These notes report only estimates from a machine-learned model of what the named methods would give, not calculations or measurements. Some random noise has been added.

According to ML-predicted r2SCAN+rVV10, the impurity-modified work of separation for K(110) on Ta-ended TaN(0001) (tungsten carbide structure) with C at 2.5 atoms per nm² where the two meet (remark: this method has passed no lab check, and failed one on pairs that react) equals about 1.2 J/m².
Note that the ML-predicted r2SCAN relaxed interfacial work of separation for Pd(001) deposited over 1.3e15 S atoms per square centimetre on HfO2(210) (polar orthorhombic hafnia structure) (remark: not checked against measurements) is about 0.44 J/m2.
As for the Au(001)-on-rutile-type ZnF2(110) interface carrying O at a dose of 9.7e14 cm^-2 (remark: not checked against measurements), the relaxed separation energy per unit area with ML-predicted r2SCAN comes out at 0.3 J/m2.
For an interface holding an amount of O equivalent to 1/3 ML between Li(110) and Nb-ended NbB2(0001) (aluminium diboride structure) (remark: this method has passed no lab check, and failed one on pairs that react), ML-predicted r2SCAN+rVV10 gives the work of separation after relaxation as 2.4 J/m².
When an interface holding 9.8 atoms of N per square nanometre between Sb(0001) and B-ended aluminium diboride-type HfB2(0001) (remark: not checked against measurements) is treated with ML-predicted r2SCAN, the relaxed adhesion energy (work per area to split the interface, minimized over which surface keeps the impurity) is about 0.0 J/m2.
The table lists the ML-predicted r2SCAN+rVV10 relaxed work of separation for Co(0001) on Ti-ended Ti5Si3(0001) (Mn5Si3 structure) with H at a dose of 1.0e15 cm^-2 between them (remark: this method has passed no lab check, and failed one on pairs that react) as 2.6 J/m².
The ML-predicted r2SCAN result for the work of adhesion (energy per area to part the interface into relaxed surfaces, leaving the impurity where the energy is lower) of bixbyite-type Y2O3(110) covered first with an amount of H equivalent to 1/2 ML and then with Cr(110) (remark: not checked against measurements) is 0.8 J/m2.
With exchange and correlation described by ML-predicted r2SCAN+rVV10, the impurity-modified work of separation for an overlayer of Sb(0001) on MnP-type NiGe(011) with 1.33 ML of Al at the buried interface (remark: this method has passed no lab check, and failed one on pairs that react) is about 0.9 J/m².
The ML-predicted r2SCAN+rVV10 functional places the relaxed work of separation for Pb(001) deposited over H at 1.00 monolayer coverage on rock salt-type TaN(110) (remark: this method has passed no lab check, and failed one on pairs that react) at 0.63 J/m2.
If ML-predicted r2SCAN is used for a layer of Bi(0001) on a substrate of rutile-type SiO2(110) with 2.43 ML of Ti sandwiched between them (remark: not checked against measurements), the resulting work of adhesion (energy per area to part the interface into relaxed surfaces, leaving the impurity where the energy is lower) is 1.2 J/m².
ML-predicted r2SCAN puts the separation energy per unit area (after relaxation, impurity kept on the side that minimizes the energy) for Cd(0001) on ZrO2(101) (tetragonal zirconia structure) with Mn impurities at 4.4e14 cm⁻² between them (remark: not checked against measurements) at 0.6 J/m2.
Modelling the Ca(111)/bixbyite-type Sc2O3(110) junction incorporating 1.3e15 atoms/cm² of Cl (remark: this method failed a lab check: a work of adhesion's change between two substrates) with ML-predicted r2SCAN+rVV10, one finds that the relaxed work of adhesion is 1.1 J/m².
For K(110) on B-ended Ta2B(001) (CuAl2 structure) with O at a dose of 8.2e14 cm^-2 between them (remark: this method has passed no lab check, and failed one on pairs that react), the ML-predicted r2SCAN+rVV10 relaxed separation energy per unit area is 1.7 J/m2.
The relaxed film-substrate work of separation for the interface between Pd(111) and La2O3(0001) (A-type sesquioxide structure) containing C at 5.6 atoms per nm² (remark: not checked against measurements), according to ML-predicted r2SCAN, is 1.5 J/m².
ML-predicted r2SCAN | a film of Sb(0001) on fluorite-type CoSi2(111) with 5.5 atoms of F per square nanometre at the interface (remark: not checked against measurements) | work of separation after relaxation | 0.0 J/m²
Question: For a layer of In(101) on a substrate of fluorite-type CeO2(111) with an amount of B equivalent to 1/3 ML sandwiched between them (remark: this method failed a lab check: a work of adhesion's change between two substrates), what is the relaxed work of separation in ML-predicted r2SCAN+rVV10? Answer: 0.7 J/m².
Method: ML-predicted r2SCAN+rVV10; property: relaxed film-substrate work of separation; structure: WSi2(001) (molybdenum disilicide structure) coated with Al3Sc(111), with 3.6e14 C atoms per square centimetre at the boundary (remark: this method has passed no lab check, and failed one on pairs that react); value: 2.5 J/m².
